Machine-learning estimates, not calculations

estimated r2SCAN+rVV10 predicts that cubic CoAl (110)/cubic HfPdSn (110) (remark: this method failed a lab check: work of separation) has a work per unit area to separate the interface into two free surfaces of 3.2 J/m².

estimated r2SCAN+rVV10 gives rhombohedral Bi (0001)/hexagonal Zr3Al3C5 (0001) a work per unit area to separate the interface into two free surfaces of 1.1 J/m².